Predictions of a model fitted to DFT for materials that may not exist (not simulated directly)

With ML-r2SCAN+rVV10 with HSE06 band edges, we obtain for Sb_Te in BeCu2SiTe4 (space group I-42m) (at the defect's most favorable μ limit) (remark: further charges may be stable) a formation energy for E_F in the middle of the band gap of 0.9 eV. With ML-r2SCAN+rVV10, we obtain for 1L-GaTe in contact with As(0001) an ideal work of separation (unrelaxed) of 0.2 J/m². With ML-r2SCAN, we obtain for CuRh3La2As4 (space group P-4m2) an E_f of -1.0 eV/atom. Calculations on Zn2Au2MgSc (space group P-3m1) with ML-r2SCAN yield a predicted band-gap energy of 0.0 eV. Calculations on the (111) surface of Nb3Ga (space group Pm-3n) with ML-r2SCAN yield a vacuum work function of 3.8 eV. Calculations on a (0001)-oriented surface of Cu4Ca5S7 (space group P63/mmc) (from the bulk band edges) with ML-r2SCAN+rVV10 yield a VBM depth below vacuum of 4.7 eV. With ML-r2SCAN, we obtain for AgPt4Ni (space group P4/mmm) a G-modulus of 73 GPa. Calculations on amorphous Si-Ca-O-N (cation ratio Si:Ca = 60:40, N/(N+O) = 0.07) with ML-r2SCAN with HSE06's shift (remark: a learned potential made the glass; this method failed a lab check) yield a predicted Tauc optical gap of 6.0 eV.